Neural-network predictions for real and hypothetical materials (not calculations).

Y2GeS (Pnma), neutral vacancy on the S sublattice (V_S), S-rich / ML-DFT-r2SCAN / E_f 5.04 eV
Ti2Ni (I4/mcm), neutral vacancy on the Ti sublattice (V_Ti), Ti-rich / ML-DFT-r2SCAN / E_f 2.57 eV
SiTeO5 (I-4), neutral Te vacancy, Te-rich / ML-DFT-r2SCAN / E_f 10.56 eV
Sr2O3 (R-3), neutral vacancy on the O sublattice (V_O), O-rich / ML-DFT-HSE06 / E_f 1.06 eV